formula; symmetry; case; method; remark; result
NbSc₄Se₃; Pm3̄m; -; ML-r2SCAN+rVV10; -; wavelength of the reflectance dip 443 nm
Co₂Ni₇O₁₀; P1̄; -; ML-r2SCAN+U shifted to the HSE06 gap; -; RI at 589 nm (along c) 2.4
Bi₂CaIr₂; P2₁/m; -; ML-r2SCAN+rVV10; -; mean imaginary part of the interband dielectric function from 800 to 2500 nm 35
Ag₆Au₆NaS₁₀Y₂₁; I4/mmm; -; ML-r²SCAN; -; ε2 at 0.5 eV excluding the intraband (Drude) term 59
FeO₆SbV; P4₂nm; -; ML-r2SCAN+U; -; electron effective mass in the ab plane 8 m_e
Sb₂Te₃; P3̄m1; for T = 300 K; ML-r2SCAN+rVV10; -; percentage contribution of tunneling to thermal conductivity 9
Co₂NaS₃; Cmcm; for T = 300 K; ML-r²SCAN; -; phonon thermal diffusivity Dph 0.5 mm²/s
Ge₂NaO₆Ti; C222; -; ML-r2SCAN+U and HSE06; -; highest longitudinal-optic (LO) polar mode frequency 915 cm⁻¹
AlCa₂Pt₄Zn₃; P4̄m2; -; ML-r²SCAN; -; ratio of bulk modulus to shear modulus 3.7
MnNbCr2O10; C2; -; ML-HSE06; -; estimated band-gap energy (incl. SOC) 2.7 eV
MgPt4Zn3; Pmm2; -; ML-r²SCAN; -; electronic density of states at the Fermi level N(EF) 0.23 per eV per atom
Mg₁₁Sc₄Si; P2₁/m; -; ML-r²SCAN; -; cohesive energy (E_coh) 2.6 eV atom⁻¹
SbW; P6̄m2; -; ML-r²SCAN; -; ε2 at 3 eV excluding the intraband (Drude) term 17
TiTa24W7; Fmmm; -; ML-r²SCAN; -; elastic anisotropy (universal index) 0.05
I₉Nb₂Tl₃; P6₃/mmc; -; ML-r2SCAN+rVV10; -; second-order elastic constant C44 7 GPa
AgMg (110) in contact with C-terminated Ti₃AlC (111) (antiperovskite type); -; -; ML-r2SCAN+rVV10; -; interfacial distance 1.6 Å
BrCl₂MoRu; Immm; -; ML-r2SCAN+rVV10 shifted to the HSE06 gap; -; long-wavelength refractive-index anisotropy 0.6
Ca₃Ga₂Si₃; Cmcm; -; ML-r²SCAN; -; second-order elastic constant C13 30 GPa
CeGaS3; Pnma; -; ML-r2SCAN shifted to the HSE06 gap; -; Abbe number Vd 16
Mg₄PtSn₂Sr₂; I4/mmm; -; ML-r²SCAN; -; dip reflectance 46 %
C₃CoN₃Sr₃; P6₃/m; -; ML-r²SCAN; -; Frohlich constant for electrons 1.9
Ag2RhGe; P212121; -; ML-r²SCAN; -; dip reflectance 46 %
amorphous Zr oxynitride with 17% N; -; -; ML-r2SCAN+rVV10; a learned potential made the glass; average nearest-neighbor bond length 2.14 Å
I₃In₂Rb; I4/mmm; -; ML-r2SCAN+rVV10; -; E_coh (SOC) 2.4 eV atom⁻¹
O₄Sn₃; Cmcm; -; ML-r2SCAN+U; -; highest phonon frequency ω_max 643 cm⁻¹
Y7Nb10Cu3Mo; P-31m; -; ML-r²SCAN; -; Fermi-surface rms average of vF 2.4 ×10⁵ m/s
AlB₄Ir₂Ti₃; P6₃/mmc; -; ML-r²SCAN; -; Fermi-surface rms average of vF 3.8 ×10⁵ m/s
Au₅Cu₂Pd₅; C2/m; -; ML-r²SCAN; -; ε2 at 1.25 eV excluding the intraband (Drude) term 25
CuGaHg₂Se₄; I4̄; vacancy on the Hg sublattice, at the allowed chemical potentials that minimize its formation energy; ML-r2SCAN+rVV10 with HSE06 band edges; further charges may be stable; charge-state +2 formation energy (EF at the VB maximum) 1.9 eV
Al₂Co₄Hf₂Rh₃Zn₄; C2; -; ML-r²SCAN; -; ratio of bulk modulus to shear modulus 2.2
Al₂MnN₆W₂; Pbcm; -; ML-r²SCAN; -; asymptotic Curie temperature -602 K
YH₂ (111) deposited on FeSi (100); -; -; ML-r2SCAN+rVV10 with HSE06 band edges; this method failed a lab check; p-type barrier height 0.7 eV